A fitted model's guesses for known or invented materials.

[ML-DFT-r2SCAN] hexagonal MnV2SnRh12 in P6mm: Poisson ratio = 0.29
[ML-HSE06 + SOC] interface of InSb0.0625As0.9375 with In0.625Ga0.375As0.8125P0.1875 on a (001) In0.125Al0.875Sb substrate: predicted bandgap of In0.625Ga0.375As0.8125P0.1875 = 0.23 eV
[ML-DFT-r2SCAN] hexagonal CaPd6Al4 in P-6m2: Poisson ratio = 0.34
[ML-DFT-r2SCAN] cubic Ba3Ni4Al4 in I-43m: mean imaginary part of the interband dielectric function from 800 to 2500 nm = 33
[ML-r2SCAN+rVV10 with HSE06 band edges] LaRh (010)/GeS (100) (remark: this method failed a lab check): hole injection barrier = 1.0 eV
[ML-DFT-r2SCAN] monoclinic La4Si4O13 in Pc, temp. 300 K: upper cut-off frequency enclosing 90% of the integrated spectral thermal conductivity κ(ω) = 185 cm⁻¹
[ML-DFT-r2SCAN] tetragonal NbSiAg4IrPt9 in I-4m2: Debye temperature = 265 K
[ML-DFT-r2SCAN] Y2Zn4Ga3Sn in P-4m2: ε′(633 nm) = -1